ML-r2SCAN with HSE06 band edges gives a substitutional N impurity at the S site in BaY₂S₄ (space group Pnma) (remark: further charges may be stable) a (0/-1) defect level above the top of the valence band of 0.67 eV.

ML-HSE06 gives a vacant O site in SrPd₅Pb₈O₁₈ (space group Pnnm) (remark: further charges may be stable) a (0/-1) defect level above the top of the valence band of 1.16 eV.